The numbers that follow are not calculations or measurements: all are machine-learned estimates of what the specified method would give. Some random noise has been added.

For a system consisting of the Cr-B pair (Cr_Hf–B_Hf) in o-hafnium(IV) oxide (#29), the ML-predicted HSE complex binding energy (neutral pair from neutral constituents, energy cost of separating the pair) is about 1.15 eV.
For a system consisting of a complex of H replacing O and Ru in an interstitial position in rutile SnO2 (No. 136), the ML-predicted HSE binding energy (positive if they attract) (between neutral defects) is 2.6 eV.
If you need the pair binding energy (energy released on pairing) for neutral pair from neutral constituents for the Zr-B pair (Zr_Si–B_i) in 4H-SiC, ML-predicted HSE gives about 0.78 eV.
At the ML-predicted HSE level, the binding energy (neutral defects, positive = bound) for the Br-Ti pair (Br_C–Ti_C) in diamond (carbon) is 4.7 eV.
The E_bind (energy cost of separating the pair) for neutral defects for the cobalt–fluorine complex (Co_i–F_O) in orthorhombic HfO2 (Pca21), according to ML-predicted HSE, is 0.22 eV.
According to ML-predicted HSE, the binding energy for neutral pair from neutral constituents (positive = bound) for a nearest-neighbor B$_{Zr}$–W$_{Zr}$ pair in monoclinic ordered Hf$_{0.5}$Zr$_{0.5}$O$_2$ (Pc, no. 7, ordered alloy structure) equals 1.5 eV.
For a defect pair of a substitutional N impurity at the O site and the Mn interstitial in cassiterite (SnO2), the binding energy (neutral defects, energy cost of separating the pair) at the ML-predicted HSE level of theory is 3.4 eV.
The pair binding energy for neutral pair from neutral constituents (positive means attraction) obtained with ML-predicted HSE for a missing Al atom adjacent to Sc incorporated on the La sublattice (VAl–ScLa) in rhombohedral perovskite LaAlO₃ is 0.6 eV.
ML-predicted HSE predicts the E_bind (positive if bound) for neutral defects for a Pt_{Zn}-Cuᵢ pair in zinc telluride to be about 1.24 eV.
Here the E<sub>b</sub> (neutral pair from neutral constituents, positive if bound) for F on O's site next to Sb on O's site in ceria (CeO2) (Fm-3m) is given by ML-predicted HSE as 1.59 eV.
Applied to vanadium substituting for Hf adjacent to a vacancy on the O sublattice in hafnium silicate (I4_1/amd), ML-predicted HSE gives the binding energy (positive if they attract) (between neutral defects) as 1.2 eV.
For the binding energy (positive if they attract) (between neutral defects) of the Te_O–Mn_i complex in rutile germanium(IV) oxide (P4_2/mnm, #136), ML-predicted HSE yields -0.6 eV.
In the ML-predicted HSE description of the sulfur-titanium pair (S_i–Ti_i) in cubic boron monoarsenide, the association energy for neutral defects (positive = bound) is 1.6 eV.
